* Er2VFe7B8 (Cm): ML-r2SCAN meta-GGA compression modulus 183 GPa
* Ba2MgV4NiO14 (P-62m): ML-r²SCAN+U compression modulus 75 GPa
* SrIr2Ag2 (P4/nmm): ML-r2SCAN meta-GGA compression modulus 109 GPa
* RaThN2 (P6_3/mmc): ML-r2SCAN meta-GGA compression modulus 107 GPa
* Dy21Ti7Tl2Te14Se17 (Cmm2): ML-r2SCAN meta-GGA compression modulus 62 GPa
* PaNbO5 (C2/c): ML-r²SCAN+rVV10 compression modulus 182 GPa
* Ti5FeC6 (C2/m): ML-DFT-LDA compression modulus 286 GPa
* PdSnIn (Cmcm): ML-r²SCAN+rVV10 compression modulus 96 GPa